Machine-learning estimates, not calculations

In on Zr's site next to Ta on Zr's site in baddeleyite (ZrO2) was studied in ML-predicted HSE06, where its pair binding energy for a Fermi level at the host's own trapped hole's level equals -0.05 eV. Within ML-predicted HSE06, one C atom in place of a host Ge atom directly beside Al occupying one Ge site in quartz-type GeO2 is found to have a neutral binding energy of 0.76 eV. An extra, interstitial K atom beside Ca on the Hf site in monoclinic HfO2 was studied in ML-HSE06, where its binding energy evaluated at the host's own trapped hole's level equals 0.39 eV. The 1NN complex of substitutional C on the O site with Na occupying one Sn site in rutile SnO2 was studied in ML-estimated HSE06, where its binding energy (positive if they attract) (C_O(+4) + Na_Sn(-3) → C_O–Na_Sn(+1)) equals 5.38 eV. Within estimated HSE06, interstitial O immediately neighbouring the Sb_B substitutional defect in BN (F-43m) is found to have a binding energy (positive if they attract) (Sb_B(+2) + O_i(0) → Sb_B–O_i(+2)) of 0.07 eV. Within surrogate HSE06, a nearest-neighbor pair of substitutional Zr on the W sublattice and a Cd_W substitution in bulk 2H-WS2 is found to have a binding energy when E_F lies at the valence band's top of 0.63 eV. Within surrogate HSE06, a Mn_i interstitial beside an extra, interstitial Be atom in hexagonal La2O3 is found to have a stabilization energy of the pair in Be_i(0) + Mn_i(0) → Be_i–Mn_i(0) of 0.43 eV. Within ML-HSE06, substitutional Cl on the O sublattice next to a Zn interstitial in wurtzite ZnO (P63mc) is found to have a complex binding energy for total charge +1 of -0.62 eV. Within ML-HSE06, a complex of a K atom at an interstitial site and a Ni_i interstitial in bulk 2H-WSe2 is found to have a complex binding energy, K_i(+1) + Ni_i(+1) → K_i–Ni_i(+2) of -0.47 eV. A single Pt atom replacing Si as a nearest neighbour of a single Si interstitial in silicon was studied in surrogate HSE06, where its binding energy (positive if they attract) (between neutral defects) equals 2.51 eV. Within ML-estimated HSE06, substitutional P on the C sublattice beside Ga substituting for C in 4H-SiC (P63mc) is found to have a binding energy of the neutral pair of 2.32 eV. A complex of the Ge vacancy and Re substituting for Ge at nearest-neighbour separation in SiGe, ordered as zinc blende (the real alloy is random) was studied in ML-predicted HSE06, where its energy released by the reaction Re_Ge(+1) + v_Ge(-1) → Re_Ge–v_Ge(0) equals 1.46 eV. Within surrogate HSE06, Sc in place of one Al atom beside Cu replacing an Al atom in rhombohedral LaAlO3 (R-3c) is found to have a pair binding energy for a Fermi level at mid-gap of 0.07 eV. A nearest-neighbor pair of Nb on the Ga site and a N atom occupying an O site in β-Ga2O3 was studied in surrogate HSE06, where its pair binding energy at total charge 0 equals 0.65 eV. Within surrogate HSE06, a complex of Cd replacing an Al atom and Ge on the Al site in 2H-AlN is found to have a binding energy, neutral complex from neutral partners of 4.92 eV. Within ML-predicted HSE06, C on N's site next to Y on Si's site in Si2N2O (Cmc21) is found to have a complex binding energy, C_N(-1) + Y_Si(-1) → C_N–Y_Si(-2) of -1.28 eV. Within ML-HSE06, the In-on-P substitution and the Al-on-In substitution on neighbouring sites in zinc-blende InP is found to have an energy released by the reaction Al_In(0) + In_P(0) → Al_In–In_P(0) of 0.36 eV. Within ML-HSE06, the Sc_Zr-Zr_i complex in Hf0.5Zr0.5O2 in hafnia's polar orthorhombic form, with Hf and Zr in alternate (001) planes is found to have a binding energy for Sc_Zr(-1) + Zr_i(0) → Sc_Zr–Zr_i(-1) of 0.33 eV. A S atom at an interstitial site beside Se on the S site in bulk 2H-MoS2 was studied in ML-predicted HSE06, where its reaction energy gain for Se_S(0) + S_i(-2) → Se_S–S_i(-2) equals 0.04 eV. Ge on Mg's site next to N on O's site in periclase (MgO) was studied in estimated HSE06, where its charge-conserving binding energy for Ge_Mg(+2) + N_O(0) → Ge_Mg–N_O(+2) equals 0.6 eV. C on O's site next to Li on Si's site in α-quartz SiO2 was studied in surrogate HSE06, where its pair binding energy at total charge +2 equals 9.49 eV. The Ga_Zr substitutional defect paired with the V_Si defect at nearest-neighbour distance in zircon, ZrSiO4 was studied in surrogate HSE06, where its binding energy (positive if they attract) (Ga_Zr(-1) + v_Si(0) → Ga_Zr–v_Si(-1)) equals 0.55 eV. Within surrogate HSE06, La at a site normally held by Be and interstitial Cu side by side in wurtzite BeO is found to have a binding energy with the Fermi level at the valence band's top of -1.44 eV. Y substituting for Zn paired with a Co_i interstitial in ZnTe (F-43m) was studied in ML-predicted HSE06, where its pair binding energy (Y_Zn(+1) + Co_i(0) → Y_Zn–Co_i(+1)) equals 0.21 eV.